Note: every value here is a machine-learned estimate of the named method's result; none was calculated or measured. Some random noise has been added.

The surrogate HSE06 hybrid DFT E<sub>bind</sub> (energy released on pairing) for neutral defects for the complex formed by P replacing Si and Mn replacing Si in zinc blende SiGe (F-43m, cubic, alloy with ordered site occupancy) is 1.7 eV.
We report the surrogate HSE06 hybrid DFT association energy (neutral defects, positive means attraction) for the Sb-Cu pair (Sb_O–Cuᵢ) in rutile (titania) as about 0.9 eV.
Surrogate HSE06 hybrid DFT | a tungsten atom occupying a zinc lattice site next to a nitrogen interstitial defect in zinc-blende SeZn | E_bind for neutral defects (energy cost of separating the pair) | 4.52 eV
According to surrogate HSE06 hybrid DFT, the binding energy (positive if they attract) (between neutral defects) for a Pt interstitial defect neighboring a Sr-on-Cd substitution in zinc-blende cadmium telluride equals 0.7 eV.
Within surrogate r²SCAN+rVV10, the relaxed separation work for the Ta(110)-on-wurtzite-type GaN(10-10) interface carrying 1/4 ML of magnesium (remark: this method failed its lab check) comes to about 2.6 J/m2.
For reference, the surrogate HSE06 hybrid DFT binding energy of the complex for neutral pair from neutral constituents (> 0 is attractive) for a pair made of niobium in an interstitial position and a phosphorus substitutional on antimony in GaSb (gallium antimonide) is 0.10 eV.
The surrogate r2SCAN meta-GGA functional places the relaxed interfacial work of separation for Cu(001) on rock salt-type NbC(110) with boron at a dose of 9.7e14 cm^-2 between them (remark: not checked against measurements) at 2.4 J/m2.
The surrogate r2SCAN meta-GGA value of the relaxed adhesion energy (work per area to split the interface, minimized over which surface keeps the impurity) for a film of TiAl(101) on Hf-terminated orthorhombic perovskite-type SrHfO3(010) with a sheet density of 2.5e14 boron atoms per cm² at the interface (remark: not checked against measurements) is 1.05 J/m2.
If surrogate r²SCAN+rVV10 is used for the In(101)/rock salt-type HfC(001) interface after the addition of 1.25 ML of aluminum (remark: this method has passed no lab check, and failed one on pairs that react), the resulting interfacial work of separation is 1.48 J/m2.
For a system consisting of the (Mo_Si–Li_i) defect complex in Si, the surrogate HSE06 hybrid DFT pairing energy for neutral defects (> 0 is attractive) is 1.30 eV.
Q: What is the surrogate r2SCAN meta-GGA solute segregation energy (energy with the dopant at its preferred interface site less that with it in the semiconductor) for one lithium atom in an interstitial position at the junction of NiSi2 (fluorite type) and SiGe(100) (remark: an idealized interface)? A: -1.1 eV.
The binding energy (positive if they attract) (between neutral defects) that surrogate HSE06 hybrid DFT assigns to a pair made of a substitutional iron dopant and a substitutional copper dopant (Fe_Ge–Cu_Ge) in α-germanium is about 0.4 eV.
Checked the surrogate HSE06 hybrid DFT interstitial-to-cluster binding energy for a complex of one vacancy and four Te on adjoining lattice sites in diamond-cubic Ge (Fd-3m) with interstitial vanadium attached (remark: all defects neutral) and got about 1.2 eV.
The interfacial dopant segregation energy for the niobium interstitial located at the Si(100)/Rh (fcc) boundary (remark: an idealized interface), according to surrogate r2SCAN meta-GGA, is about -2.58 eV.
As for the TaNi2Ga/Si(110) heterointerface hosting interstitial nickel (remark: an idealized interface), the segregation energy per dopant atom with surrogate r2SCAN meta-GGA comes out at about -1.2 eV.
